ML-r²SCAN+rVV10 with HSE06 band edges predicts that the BaSe (100)/CaMoO₄ (001) heterojunction has a band offset VBM(BaSe) − VBM(CaMoO₄) of 3.3 eV.
ML-r²SCAN+rVV10 with HSE06 band edges predicts that the BaSiN₂ (010)/CuInSe₂ (110) heterojunction has a band offset VBM(BaSiN₂) − VBM(CuInSe₂) of 0.4 eV.
ML-r²SCAN+rVV10 with HSE06 band edges gives the Ca₄Sb₂O (001)/Pb₃O₄ (110) heterojunction a band offset VBM(Ca₄Sb₂O) − VBM(Pb₃O₄) of 1.8 eV.
ML-r²SCAN+rVV10 with HSE06 band edges predicts that the Ba₂ZrO₄ (001)/TlInTe₂ (100) heterojunction has a band offset VBM(Ba₂ZrO₄) − VBM(TlInTe₂) of -0.1 eV.
ML-r²SCAN+rVV10 with HSE06 band edges predicts that the BeSe (100)/Tb₂O₂Te (102) heterojunction (remark: 4f levels left out) has a band offset VBM(BeSe) − VBM(Tb₂O₂Te) of -0.4 eV.
ML-r²SCAN+rVV10 with HSE06 band edges predicts that the Sr₂B₂O₅ (001)/MgSe (100) heterojunction has a band offset VBM(Sr₂B₂O₅) − VBM(MgSe) of -2.8 eV.
ML-r²SCAN+rVV10 with HSE06 band edges predicts that the CrN (100)/BaAu₂P₄ (001) heterojunction has a band offset VBM(CrN) − VBM(BaAu₂P₄) of -0.6 eV.
ML-r²SCAN+rVV10 with HSE06 band edges predicts that F-43m ZnSe(111)A on Fm-3m ZrO2(111) has a band offset VBM(ZnSe) − VBM(ZrO₂) of 2.8 eV.
ML-r²SCAN+rVV10 with HSE06 band edges gives the Na₂S (111)/perovskite CaSnO₃ (100) heterojunction, fit 2 a band offset VBM(Na₂S) − VBM(CaSnO₃) of 1.8 eV.
ML-r²SCAN+rVV10 with HSE06 band edges predicts that the NaF (100)/trigonal SnO₂ (101̄1) heterojunction, fit 2 has a band offset VBM(NaF) − VBM(SnO₂) of -1.0 eV.
ML-r²SCAN+rVV10 with HSE06 band edges gives Fm-3m RbI(100) on P21/c TaON(100) a band offset VBM(RbI) − VBM(TaON) of 0.6 eV.
ML-r²SCAN+rVV10 with HSE06 band edges predicts that C2/c Ta2O5(100) on I41/amd BaCu2O2(001) has a band offset VBM(Ta₂O₅) − VBM(BaCu₂O₂) of -2.3 eV.
ML-r²SCAN+rVV10 with HSE06 band edges predicts that the SrHfO₃ (101)/AgGaSe₂ (103) heterojunction has a band offset VBM(SrHfO₃) − VBM(AgGaSe₂) of -2.1 eV.
ML-r²SCAN+rVV10 with HSE06 band edges predicts that the AlInP₂ (100) [zincblende (110)]/LiCoO₂ (0001) heterojunction has a band offset VBM(AlInP₂) − VBM(LiCoO₂) of 0.2 eV.
ML-r²SCAN+rVV10 with HSE06 band edges gives the CaMoO₄ (001)/Ag₂BaSnS₄ (001) heterojunction a band offset VBM(CaMoO₄) − VBM(Ag₂BaSnS₄) of -3.4 eV.
ML-r²SCAN+rVV10 with HSE06 band edges gives I41/amd LuPO4(100) on Fd-3m Ca2Nb2O7(110) a band offset VBM(LuPO₄) − VBM(Ca₂Nb₂O₇) of -2.1 eV.
ML-r²SCAN+rVV10 with HSE06 band edges gives the SnF₃ (100)/CaCd₂Sb₂ (011̄1) heterojunction, fit 2 a band offset VBM(SnF₃) − VBM(CaCd₂Sb₂) of -3.5 eV.
ML-r²SCAN+rVV10 with HSE06 band edges gives the InN (101̄0)/YInO₃ (101̄0) heterojunction a band offset VBM(InN) − VBM(YInO₃) of 1.4 eV.
ML-r²SCAN+rVV10 with HSE06 band edges gives the BaNb₂O₆ (010)/La₂Zr₂O₇ (110) heterojunction a band offset VBM(BaNb₂O₆) − VBM(La₂Zr₂O₇) of -0.3 eV.
ML-r²SCAN+rVV10 with HSE06 band edges predicts that the NaBr (100)/In₂Si₂O₇ (110) heterojunction has a band offset VBM(NaBr) − VBM(In₂Si₂O₇) of 1.0 eV.
ML-r²SCAN+rVV10 with HSE06 band edges predicts that the CaO (100)/Bi₂OS₂ (001) heterojunction has a band offset VBM(CaO) − VBM(Bi₂OS₂) of -0.6 eV.
ML-r²SCAN+rVV10 with HSE06 band edges gives the Ba₂MgWO₆ (100)/InPO₄ (001) heterojunction a band offset VBM(Ba₂MgWO₆) − VBM(InPO₄) of -0.1 eV.
ML-r²SCAN+rVV10 with HSE06 band edges gives the Sr₂Nb₂O₇ (010)/AlF₃ (101̄4) heterojunction a band offset VBM(Sr₂Nb₂O₇) − VBM(AlF₃) of 2.5 eV.
ML-r²SCAN+rVV10 with HSE06 band edges gives the InGaN₂ (100) [wurtzite (11-20)]/AlAs (110) heterojunction a band offset VBM(InGaN₂) − VBM(AlAs) of -0.7 eV.
ML-r²SCAN+rVV10 with HSE06 band edges predicts that P21/c SrNb2O6(101) on I4/mmm BaO2(110) has a band offset VBM(SrNb₂O₆) − VBM(BaO₂) of -1.7 eV.
ML-r²SCAN+rVV10 with HSE06 band edges gives R-3m Bi2Se3(0001) on P42/mcm AgTaF6(001) a band offset VBM(Bi₂Se₃) − VBM(AgTaF₆) of 1.5 eV.
ML-r²SCAN+rVV10 with HSE06 band edges predicts that the PdF₄ (010)/V₂MoO₈ (010) heterojunction has a band offset VBM(PdF₄) − VBM(V₂MoO₈) of -1.2 eV.
ML-r²SCAN+rVV10 with HSE06 band edges predicts that the TiO₂ (100) (P4₂/mnm)/YCuS₂ (100) heterojunction has a band offset VBM(TiO₂) − VBM(YCuS₂) of -2.2 eV.
ML-r²SCAN+rVV10 with HSE06 band edges gives the Mg₄Nb₂O₉ (0001)/Si (100) heterojunction a band offset VBM(Mg₄Nb₂O₉) − VBM(Si) of -3.4 eV.
ML-r²SCAN+rVV10 with HSE06 band edges gives Fm-3m NaF(100) on P-3m1 BaMg2Sb2(0001) a band offset VBM(NaF) − VBM(BaMg₂Sb₂) of -6.2 eV.
ML-r²SCAN+rVV10 with HSE06 band edges predicts that the As₂Te₃ (201)/Sr₂TiO₄ (001) heterojunction has a band offset VBM(As₂Te₃) − VBM(Sr₂TiO₄) of 0.5 eV.
ML-r²SCAN+rVV10 with HSE06 band edges predicts that the Ba₂BiSbO₆ (101̄4)/NdOBr (001) heterojunction (remark: 4f levels left out) has a band offset VBM(Ba₂BiSbO₆) − VBM(NdOBr) of 1.9 eV.